Machine-learning estimates, not calculations

{"formula": "β-Si₃N₄", "case": "complex formed by a substitutional lithium impurity at the silicon site and a substitutional carbon impurity at the nitrogen site", "xc": "ML-HSE06", "binding energy (positive if they attract) (C_N(0) + Li_Si(-1) → C_N–Li_Si(-1)) [eV]": 1.77}
{"formula": "4H-SiC", "sg": "P6₃mc, hexagonal", "case": "complex formed by interstitial hydrogen and a substitutional beryllium impurity at the carbon site", "xc": "ML-HSE06", "binding energy (positive if they attract) (Be_C(0) + H_i(+1) → Be_C–H_i(+1)) [eV]": 1.69}